Machine-learning estimates, not calculations

Q: What does surrogate r2SCAN+rVV10 give for P42/mnm MgF2(110) on P-3m1 SnS2(0001)?
A: The separation work is 0.24 J m-2.

Q: What does surrogate r2SCAN+rVV10 give for the PtTe₂(0001)/NaH(100) interface (remark: this method failed a lab check: work of separation)?
A: The separation work is 0.29 J m-2.

Task: estimate the surrogate r2SCAN+rVV10 result for the TaN(10-11) (P-6m2)/RuGe(110) interface (remark: this method failed a lab check: work of separation).
Answer: separation work 3.86 J m-2

Q: What does surrogate r2SCAN+rVV10 give for Sr(111)/ZrC(110) (rock salt structure) (remark: this method has passed no lab check, and failed one on pairs that react)?
A: The ideal work of separation (W_sep) is 2.39 J m-2.

Task: estimate the surrogate r2SCAN+rVV10 result for Pm-3m YbPd(111) on P63mc CdBr2(0001) (remark: this method failed a lab check: work of separation).
Answer: separation work 0.65 J m-2

Q: What does surrogate r2SCAN+rVV10 give for Fd-3m ZrMo2(110) on Fm-3m NiSi2(110)?
A: The separation work is 4 J m-2.

Task: estimate the surrogate r2SCAN+rVV10 result for the Pr(0001)/FePd(101) interface.
Answer: separation work 2.89 J m-2

Task: estimate the surrogate r2SCAN+rVV10 result for Cu₃Au(111)/YSi(010) (CrB structure) (remark: this method has passed no lab check, and failed one on pairs that react).
Answer: ideal work of separation (W_sep) 2.64 J m-2

Q: What does surrogate r2SCAN+rVV10 give for the RuAl(111)/Ti₂O₃(0001) interface?
A: The separation work is 3.16 J m-2.

Q: What does surrogate r2SCAN+rVV10 give for the Co₂MnAl(100)/Ti₄O₅(001) interface?
A: The separation work is 2.85 J m-2.

Task: estimate the surrogate r2SCAN+rVV10 result for Pb(001) on TaC(001) (rock salt structure) (remark: this method has passed no lab check, and failed one on pairs that react).
Answer: ideal work of separation (W_sep) 0.98 J m-2

Task: estimate the surrogate r2SCAN+rVV10 result for Cu(001)/Si₃N₄(10−10) (α-silicon nitride structure) (remark: this method failed its lab check).
Answer: ideal work of separation (W_sep) 2.25 J m-2

Task: estimate the surrogate r2SCAN+rVV10 result for the LiAlSi(100)/RuSe₂(100) interface.
Answer: separation work 2.07 J m-2

Task: estimate the surrogate r2SCAN+rVV10 result for R-3m Sr3P2O8(0001) on P-1 CaGe2O5(010).
Answer: separation work 0.52 J m-2

Task: estimate the surrogate r2SCAN+rVV10 result for Ca(001) on NaF(110) (rock salt structure) (remark: this method failed a lab check: a work of adhesion's change between two substrates).
Answer: ideal work of separation (W_sep) 0.71 J m-2

Q: What does surrogate r2SCAN+rVV10 give for the LaPb₃(110)/RbDyO₂(10-14) interface (remark: this method failed a lab check: work of separation)?
A: The separation work is 0.86 J m-2.

Task: estimate the surrogate r2SCAN+rVV10 result for I41/amd Sn(100) on P63/mmc InGaO3(0001) (remark: this method failed a lab check: work of separation).
Answer: separation work 0.75 J m-2

Task: estimate the surrogate r2SCAN+rVV10 result for the Sr(0001)/CaZnF₄(112) interface (remark: this method failed a lab check: work of separation).
Answer: separation work 1.59 J m-2

Q: What does surrogate r2SCAN+rVV10 give for Fm-3m ZrC(100) on Pnma TlF3(010) (remark: this method failed a lab check: work of separation)?
A: The separation work is 2.9 J m-2.

Q: What does surrogate r2SCAN+rVV10 give for the Ta₂GaC(0001)/BeO(0001)A interface (remark: this method failed a lab check: work of separation)?
A: The separation work is 3.15 J m-2.

Q: What does surrogate r2SCAN+rVV10 give for the IrGe₄(10-11)/Hf(10-10) interface?
A: The separation work is 3.54 J m-2.

Q: What does surrogate r2SCAN+rVV10 give for Pm-3m TbHg(111) on P-3m1 Rb2PtC2(11-20) (remark: this method failed a lab check: work of separation)?
A: The separation work is 1.4 J m-2.

Q: What does surrogate r2SCAN+rVV10 give for the Pt₃Ge₂(001)/Sb₂Te₃(0001) interface (remark: this method failed a lab check: work of separation)?
A: The separation work is 0.54 J m-2.

Task: estimate the surrogate r2SCAN+rVV10 result for the SnSe₂(0001)/BaCu₂O₂(100) interface.
Answer: separation work 0.69 J m-2

Task: estimate the surrogate r2SCAN+rVV10 result for P63/mmc PtSn(10-10) on Fm-3m K2SiF6(110) (remark: this method failed a lab check: work of separation).
Answer: separation work 0.31 J m-2

Task: estimate the surrogate r2SCAN+rVV10 result for Nb(110) on Mo5Si3(101) (W5Si3 structure) (remark: this method has passed no lab check, and failed one on pairs that react).
Answer: ideal work of separation (W_sep) 4.46 J m-2

Q: What does surrogate r2SCAN+rVV10 give for the Ti₉Se₂(100)/trigonal SiO₂(10-10) interface (remark: this method failed a lab check: work of separation)?
A: The separation work is 3.43 J m-2.

Task: estimate the surrogate r2SCAN+rVV10 result for the Na(110)/WP₂(010) interface.
Answer: separation work 1.4 J m-2

Task: estimate the surrogate r2SCAN+rVV10 result for P-6m2 MoC(11-20) on P63/mmc Na3P(0001) (remark: this method failed a lab check: work of separation).
Answer: separation work 1.35 J m-2

Task: estimate the surrogate r2SCAN+rVV10 result for Cd(0001)/TaN(001) (rock salt structure) (remark: this method has passed no lab check, and failed one on pairs that react).
Answer: ideal work of separation (W_sep) 1.23 J m-2

Q: What does surrogate r2SCAN+rVV10 give for the ZrB₁₂(100)/Bi₂Te₃(0001) interface (remark: this method failed a lab check: work of separation)?
A: The separation work is 0.71 J m-2.

Task: estimate the surrogate r2SCAN+rVV10 result for the LuMg(111)/V₂AlC(0001) interface.
Answer: separation work 2.92 J m-2